Crystal	Space group	Theory	Remark	Result
AlZn$_{2}$In$_{2}$CuF$_{15}$	P$\bar{6}$2m	ML-r2SCAN+U shifted to the HSE06 gap	-	predicted absorption onset relative to the band gap 0.78 eV
LiGaAlSbO$_{6}$	Pna2$_{1}$	ML-r2SCANh, of the electrons alone, at long wavelengths	-	refractive index 1.8
Sr$_{2}$Rh$_{4}$Al$_{3}$Sn	P$\bar{4}$m2	ML-DFT (r2SCAN)	-	volume-normalized absorption cross section of a small nanosphere in water (700–1350 nm) 5.1 μm²/μm³
KMoCa$_{4}$	P2$_{1}$/c	ML-r2SCAN+U	-	separation of the two highest valence bands in the VBM spin channel 0.02 eV
Pt$_{2}$Si(100) (ThH2 type) with a Ni(111) overlayer	-	ML-r2SCAN+rVV10	this method failed a lab check	work of adhesion W$_{ad}$ (at most 2γ_metal) 3.6 J/m2
CrSnRuO$_{6}$	P4$_{2}$nm	ML-r2SCAN+U	-	d ln μ/d ln V of the magnetic moment μ 0.5
Sc$_{3}$FeAg	P2$_{1}$/m	ML-DFT (r2SCAN)	-	ρ·λ 31 ×10⁻¹⁶ Ω m²
Rh$_{4}$GaGeAs$_{2}$	Pm	ML-DFT (r2SCAN)	-	P-wave velocity V$_{P}$ 5.3 km s⁻¹
RbRhMo$_{2}$O$_{8}$	P$\bar{3}$	ML-r2SCAN+U	-	asymptotic Curie temperature 12 K
Ni2AlGa	P4/mmm	ML-DFT (r2SCAN)	-	Im(ε) at 633 nm 8
C$_{2}$H$_{6}$N$_{8}$F$_{3}$Pb	P2$_{1}$/c	ML-hybrid DFT (HSE06)	-	predicted direct band gap with SOC 4.7 eV
C14H10Cl2Hf2O	P-1	ML-r2SCAN+rVV10 shifted to the HSE06 gap	-	direct-transition absorption onset at α = 10 × 10⁴ cm⁻¹ 4.0 eV
Hf$_{4}$As$_{2}$Se	R$\bar{3}$m	ML-DFT (r2SCAN)	-	absorptive part of the interband relative permittivity at 1.5 eV 24
YSn$_{4}$Au	F$\bar{4}$3m	ML-DFT (r2SCAN)	-	intensity reflection coefficient at 450 nm 69 %
(10$\bar{1}$1)-oriented benitoite-type BaTiGe$_{3}$O$_{9}$ surface	-	ML-DFT (r2SCAN)	-	energy of occupied surface states above the valence band maximum 1.3 eV
CsRbSiTeSeS	C2/m	ML-r2SCAN+rVV10	-	electron density-of-states effective mass 1.4 m₀
Y$_{6}$InSe$_{3}$S$_{2}$	C2/m	ML-DFT (r2SCAN)	-	minimum plasma frequency 3.0 eV
GaO(OH) (gallium oxyhydroxide)	Cmc2$_{1}$	ML-r2SCAN and r2SCAN+rVV10	-	highest polar LO phonon frequency 3251 cm⁻¹
ScV$_{2}$Si$_{4}$Ni$_{9}$Rh	I4mm	ML-DFT (r2SCAN)	-	bulk modulus (K) 202 GPa
SrSbBi	Cmm2	ML-r2SCAN+rVV10	-	absorptive part of the interband relative permittivity at 3 eV 11
Bi$_{2}$Se$_{2}$Te	Pnma	ML-r2SCAN+rVV10 and r2SCAN	-	highest polar LO phonon frequency 179 cm⁻¹
NbRuRhGe	I$\bar{4}$m2	ML-DFT (r2SCAN)	-	largest site-resolved magnetic moment 0.36 μB
BaSc$_{2}$Se$_{4}$	Pnma	ML-r2SCAN+rVV10 and r2SCAN	-	hole Fröhlich coupling constant 1.3
Ni$_{5}$AgAl$_{4}$	P4/mmm	ML-DFT (r2SCAN)	probably metallic, and in good metals electrons carry most of the heat	minimum phonon thermal conductivity 1.3 W/m·K